Estimates, from a fitted model

Each compound, then its ML-estimated room-temperature thermal conductivity [W/(cm K)]
Mn0.97Fe0.02Mg0.004Li0.001CO3: 0.0459
Cu0.68Ag0.3InSe0.25Te1.75: 0.0117
ZnGeP1.41As0.59: 0.117
Rb2HgSb4S8: 0.0065
Ga7KMn3S14: 0.0239
S6Mn3Ge2: 0.0238
Al2Co: 0.320
Ca1.008Mg0.984Fe0.005Mn0.0029B0.0002C2O6: 0.057
Sn0.97V0.03S2: 0.0379
cubic CuAl0.8Sn1.2S4 [Fd-3m]: 0.0159
ErNiP: 0.133
P2Pb4S6O21: 0.0110
hexagonal Ca4.84Nd0.16As3O12F [P63/m]: 0.0217
Fe2As0.8P0.2: 0.0446
Tl2FeC4O4: 0.0231
Al0.2Ga0.8AgTe2: 0.0102
PNaS2: 0.0194
Sc0.62Yb1.38Si2O7: 0.0396
Sr3Si2S7: 0.0131
SbO: 0.0354
RbAs2GaO7: 0.0248
Nd2.964Pb0.036Fe5O12: 0.0442
TiNiP: 0.083
FeBiSe: 0.0250
Ba3Ta4O13: 0.0250
Sm2Zr2S7: 0.0106
CoI3: 0.0108
Yb3In5O12: 0.060
Zn2Bi2Yb: 0.0192
Ca6CdSiAs2P4: 0.0141
Yb2Zr2O5Se2: 0.0308
Sc0.05Hf0.95RuAl: 0.105